Estimated by a model fitted to DFT

HfO2 (Pca21), nearest-neighbor pair of interstitial F and a C_O substitution by ML-estimated HSE06 -> binding energy of the pair in charge state 0 1.56 eV